Machine-learning estimates for possibly hypothetical materials (not first-principles results):

Calculations on CrFeCuAgO₄ (P2/c) with ML-PBEsol+U yield a static dielectric constant of 13.0. Calculations on CoSrN₃ (C2/m) with ML-r²SCAN and HSE06 yield a static dielectric constant of 10.3. With ML-r²SCAN+U and HSE06, we obtain for Ra3Zr2WO9 (C2/m) a static dielectric constant of 31.1. With ML-r²SCAN+U and HSE06, we obtain for TlCoSbF6 (P3) a static dielectric constant of 14.2. With ML-r²SCAN0, we obtain for CdF₂ (P4₂/mnm) a static dielectric constant of 6.35. Calculations on ZnMg₃KSbTe₅Se (I4̄2m) with ML-HSEsol yield a static dielectric constant of 12.5. With ML-DFT-r2SCAN, we obtain for Zr₃Ca₂O₈ (C2/m) a static dielectric constant of 17.2. Calculations on NiGa₃TeSeS₃ (P1̄) with ML-r²SCAN and r²SCAN+rVV10 yield a static dielectric constant of 10.2. Calculations on In₂Ba₃O₅H₂ (I4/mmm) with ML-DFT-r2SCAN yield a static dielectric constant of 23.9. Calculations on Ru₂Li₆O₇ (P1̄) with ML-PBEsol+U yield a static dielectric constant of 18.4. Calculations on Cs12TiH28W3 (R-3) with ML-DFT-r2SCAN yield a static dielectric constant of 8.1. Calculations on Co₆ZnCa₂O₁₂ (P1̄) with ML-r²SCAN+U yield a static dielectric constant of 11.2. Calculations on ZnO₂I₂·H₂O (Pmn2₁) with ML-r²SCAN and r²SCAN+rVV10 yield a static dielectric constant of 7.6. With ML-DFT-r2SCAN, we obtain for Al₂InN₃ (Cc) a static dielectric constant of 9.3. With ML-r²SCANh, we obtain for ZrMgHo₂O₆ (P2₁/c) a static dielectric constant of 22.4. Calculations on ZnBaO₂ (Pna2₁) with ML-DFT-r2SCAN yield a static dielectric constant of 13.5. Calculations on Nb2O5 (I4/mmm) with ML-r²SCAN and HSE06 yield a static dielectric constant of 29.8. Calculations on PbYInO4 (P21/m) with ML-r²SCAN+U and HSE06 yield a static dielectric constant of 18.8. With ML-DFT-HSE06, we obtain for CdHfSb2O8 (C2/c) a static dielectric constant of 13.6. With ML-r²SCANh, we obtain for AgLi₂K₃Ge₆Te₆O₃ (P1) a static dielectric constant of 15.1. With ML-r²SCAN0, we obtain for Nd₂Si₂O₇ (P1̄) a static dielectric constant of 12.4. With ML-r²SCAN and r²SCAN+rVV10, we obtain for GaCdSb₃ (Pna2₁) a static dielectric constant of 18.0. Calculations on V₃Ta₅As₂O₂₅ (P2₁/c) with ML-r²SCAN+U yield a static dielectric constant of 25.1. Calculations on CuYLi₂P₂ (P3m1) with ML-HSEsol yield a static dielectric constant of 19.9.